Rough figures, taken from calculations and perturbed at random

Q: What does approximate HSE06 give for the nearest-neighbour pair of interstitial H and the Al_Hf substitutional defect in HfZrO4 in Pc (an ordered alloy)?
A: The position of the +1/0 level above the VBM is 0.27 eV.

Q: What does approximate HSE06 give for the 1NN complex of In on the Ga sublattice with the Cd-on-Ga substitution in wurtzite GaN in P63mc?
A: The 0/-1 level relative to the VBM is 0.32 eV.

Task: estimate the approximate HSE06 result for Ga on Al's site next to Hf on Al's site in wurtzite AlN.
Answer: location of ε(0/-1) above the valence band edge 4.79 eV

Task: estimate the approximate HSE06 result for a nearest-neighbor pair of a H atom at an interstitial site and a Ga atom occupying a Sn site in rutile SnO2.
Answer: location of ε(+1/0) above the valence band edge -0.24 eV

Task: estimate the approximate HSE06 result for F on C's site next to a vacancy of C in 4H-SiC (remark: at or just beyond a band edge in HSE06).
Answer: E(+4/+3) − E_VBM 0.07 eV

Task: estimate the approximate HSE06 result for Si occupying one Zr site with an interstitial F atom as its nearest neighbour in monoclinic ZrO2 (remark: the host may rearrange around Si_Zr–F_i(0); Si_Zr–F_i can rearrange into a lower defect).
Answer: 0/-1 thermodynamic level (from VBM) 0.88 eV

Task: estimate the approximate HSE06 result for the 1NN complex of interstitial H with a single La atom replacing Hf in polar orthorhombic HfO2 (remark: the host may rearrange around La_Hf–H_i(+2)).
Answer: +2/+1 level relative to the VBM 0.28 eV